Within ML-r2SCAN+rVV10, Ba₅P₈SnTl₂Zn [Pbcm] (temperature: 300) is found to have an average lattice thermal conductivity κL at 300 K without isotope scattering (Boltzmann transport equation, r2SCAN) of 1.48 W m-1 K-1.

Within ML-r2SCAN, Al₈Fe₄Ga₆O₂₁ [Pnnm] (at 300 K) is found to have a κL (isotopically pure) of 7.4 W m-1 K-1.

Within ML-r2SCAN+U+rVV10, K3PuTlV4Cl15 [I-4] (at 300 K) is found to have a κL (isotopically pure) of 0.44 W m-1 K-1.

Na₂O₆PuY [R3] (at 300 K) was studied in ML-r2SCAN+U, where its κL (isotopically pure) equals 3.4 W m-1 K-1.

CaF₄Na₂ [P2₁/c] (at 300 K) was studied in ML-r2SCAN, where its κL (isotopically pure) equals 2.15 W m-1 K-1.

Within ML-r2SCAN, CaO₄TiZn [Cmcm] (at 300 K) is found to have a κL (isotopically pure) of 8.5 W m-1 K-1.

Within ML-r2SCAN+rVV10, Be₂S₈Sn₃ [C2/m] (at 300 K) is found to have a κL (isotopically pure) of 6.8 W m-1 K-1.

Ca₂S₅Sn [Imm2] (temperature: 300) was studied in ML-r2SCAN, where its average lattice thermal conductivity κL at 300 K without isotope scattering (Boltzmann transport equation, r2SCAN) equals 1.65 W m-1 K-1.

CrRbSnTe₃ [P2₁/m] (temperature: 300) was studied in ML-r2SCAN, where its average lattice thermal conductivity κL at 300 K without isotope scattering (Boltzmann transport equation, r2SCAN) equals 1.13 W m-1 K-1.

kesterite Ag₂SnTe₄Zn was studied in ML-r2SCAN, where its average lattice thermal conductivity κL at 300 K without isotope scattering (Boltzmann transport equation, r2SCAN) equals 1.68 W m-1 K-1.

Within ML-r2SCAN, KLiPO₃F·H₂O [P2₁/c] (at 300 K) is found to have a κL (isotopically pure) of 1.07 W m-1 K-1.

Within ML-r2SCAN+rVV10, Al₂CdGeN₄ [Pmn2₁] (temperature: 300) is found to have an average lattice thermal conductivity κL at 300 K without isotope scattering (Boltzmann transport equation, r2SCAN) of 49 W m-1 K-1.

CrGa₂Ir₂Rb₂Se₉ [C2/m] (temperature: 300) was studied in ML-r2SCAN, where its average lattice thermal conductivity κL at 300 K without isotope scattering (Boltzmann transport equation, r2SCAN) equals 1.81 W m-1 K-1.

Mn₄N₁₂OP₆ [P1̄] (at 300 K) was studied in ML-r2SCAN, where its κL (isotopically pure) equals 14.4 W m-1 K-1.

Within ML-r2SCAN, BaLi₂O₄Si [I4̄2m] is found to have an average lattice thermal conductivity κL at 300 K without isotope scattering (Boltzmann transport equation, r2SCAN) of 4.2 W m-1 K-1.

Within ML-r2SCAN+U, F₆GaMo [R3̄] (at 300 K) is found to have a κL (isotopically pure) of 10.7 W m-1 K-1.